* K3Ca2PaTe6 (space group C2/m), (111) surface: ML-BEEF-vdW, on RPBE's structures ΔE_OH* (BEEF-vdW) -0.41 eV
* NbVHf(011) slab (space group No. 74): an ML model of the study of adsorption in HSE06+D4 (starting from r²SCAN's structures) HSE06+D4 adsorption energy of fluorine -2.91 eV
* Cu$_{22}$MgCa$_{6}$(0001) slab (space group No. 160): ML-RPBE RPBE E$_{ad}$(HCOO) -2.60 eV
* Mn$_{5}$Ca$_{5}$O$_{13}$(102) slab (space group No. 4): an ML model of the study of adsorption in HSE06 (starting from r²SCAN's structures) ΔE_H* (HSE06) -1.31 eV
* Nb$_{3}$ZrB$_{4}$(11$\bar{2}$6) slab (space group No. 166): ML-RPBE N adsorption energy (RPBE) -1.85 eV
* Al$_{3}$Hf$_{3}$Te$_{5}$(0001) slab (space group No. 194): ML-r²SCAN r²SCAN adsorption energy of H -0.50 eV
* WMo$_{2}$BiIn$_{2}$ScEr$_{2}$(001) slab (space group No. 65): ML-r²SCAN r²SCAN adsorption energy of H -0.70 eV
* W$_{2}$Hf(110) slab (space group No. 227): ML-RPBE RPBE E$_{ad}$(OH) -1.98 eV
* CrNbZr(213) slab (space group No. 74): ML-r²SCAN r²SCAN adsorption energy of F -2.86 eV
* Zn$_{5}$Cu$_{2}$Ta(011) slab (space group No. 71): ML-RPBE H adsorption energy (RPBE) -0.29 eV
* Y$_{3}$GaIr$_{4}$(011) slab (space group No. 6): ML-RPBE H adsorption energy (RPBE) -0.78 eV
* Ga$_{3}$Cu$_{2}$Ag$_{3}$(114) slab (space group No. 63): an ML model of the study of adsorption in HSE06 (starting from r²SCAN+rVV10's structures) ΔE_S* (HSE06) -0.84 eV
* lanthanum disilicide(111) slab (space group No. 225): an ML model of the study of adsorption in HSE06 (starting from r²SCAN's structures) ΔE_H* (HSE06) -0.17 eV
* LuYO3 (space group P63/mmc), (10-10) surface: an ML model of the study of adsorption in HSE06+D4 (starting from r²SCAN's structures) HSE06+D4 adsorption energy of hydrogen 0.44 eV
* ZrMo2C3 (space group Immm), (010) surface: an ML model of the study of adsorption in HSE06 (starting from r²SCAN's structures) ΔE_H* (HSE06) -0.19 eV
* hafnium digermanide(131) slab (space group No. 63): ML-RPBE H adsorption energy (RPBE) -0.01 eV
* ruthenium diarsenide(101) slab (space group No. 58): ML-r²SCAN r²SCAN adsorption energy of F -0.49 eV
* Rh$_{2}$MgP(010) slab (space group No. 63): ML-r²SCAN r²SCAN adsorption energy of H$_{2}$O -0.77 eV
* Heusler InAg$_{2}$Gd(100) slab: an ML model of the study of adsorption in HSE06+D4 (starting from r²SCAN's structures) HSE06+D4 adsorption energy of nitrogen -1.25 eV
* NiCoP(10$\bar{1}$0) slab (space group No. 189): an ML model of the study of adsorption in HSE06 (starting from r²SCAN's structures) ΔE_H* (HSE06) -0.80 eV
* Hf3TaN2 (space group Cmcm), (010) surface: an ML model of the study of adsorption in HSE06+D4 (starting from r²SCAN's structures) HSE06+D4 adsorption energy of hydrogen -1.43 eV
* Hf$_{6}$Rh$_{6}$NiSr$_{4}$(211) slab (space group No. 229): ML-RPBE RPBE E$_{ad}$(CH$_{3}$) 0.21 eV
* ZrB$_{4}$(221) slab (space group No. 127): ML-r²SCAN r²SCAN adsorption energy of O -2.34 eV
* Ga$_{2}$VGe$_{3}$(100) slab (space group No. 14): an ML model of the study of adsorption in HSE06 (starting from r²SCAN's structures) HSE06 adsorption energy of CO -0.64 eV
* TlLu$_{3}$(10$\bar{1}$1) slab (space group No. 194): ML-RPBE H adsorption energy (RPBE) -0.88 eV
* ordered AlP$_{0.5}$As$_{0.5}$(110) slab (space group No. 122): ML-RPBE H adsorption energy (RPBE) 0.54 eV
* Nb$_{5}$SrK$_{4}$O$_{15}$(001) slab (space group No. 12): an ML model of the study of adsorption in HSE06+D4 (starting from r²SCAN's structures) HCOO adsorption energy (HSE06+D4) -2.02 eV
* SnNi$_{2}$Th$_{2}$(010) slab (space group No. 65): an ML model of the study of adsorption in HSE06 (starting from r²SCAN+rVV10's structures) ΔE_H* (HSE06) -0.78 eV
* Pd$_{7}$S$_{4}$(001) slab (space group No. 18): ML-RPBE C adsorption energy (RPBE) 2.87 eV
* Ti$_{8}$Ir$_{3}$Au(100) slab (space group No. 221): ML-RPBE O adsorption energy (RPBE) -2.94 eV
* Y$_{4}$Si$_{3}$O$_{12}$(010) slab (space group No. 2): ML-r²SCAN r²SCAN adsorption energy of O 2.39 eV
* ScTa6Ge (space group P-1), (01-3) surface: ML-BEEF-vdW, on RPBE's structures BEEF-vdW hydrogen adsorption energy E$_{ads}$ -1.01 eV